amorphous Ga14Sb17Te69 | ML-r²SCAN+rVV10 (remark: a learned potential made the glass) | density: 5.65 g/cm³
amorphous Ge27As6Se67 | ML-r²SCAN+rVV10 (remark: a learned potential made the glass) | density: 4.14 g/cm³
65.5ZnO·15.5Al2O3·15.5SiO2·3.6In2O3 glass | ML-r²SCAN+rVV10 (remark: a learned potential made the glass) | density: 4.45 g/cm³
51.9HfO2·19.3Bi2O3·15.6Al2O3·13.3Y2O3 glass | ML-r²SCAN+rVV10 (remark: a learned potential made the glass) | density: 7.52 g/cm³
amorphous Zn50Si26W15Sn9 oxide | ML-r²SCAN+rVV10 (remark: a learned potential made the glass) | density: 5.06 g/cm³
non-crystalline Zr57Mo43 | ML-r2SCAN (remark: a learned potential made the glass) | density: 7.76 g/cm³
amorphous Sc54Hf46 oxide | ML-r²SCAN+rVV10 (remark: a learned potential made the glass) | density: 6.72 g/cm³
82.4ZrO2·12.4Ta2O5·5.3Y2O3 glass | ML-r²SCAN+rVV10 (remark: a learned potential made the glass) | density: 6.15 g/cm³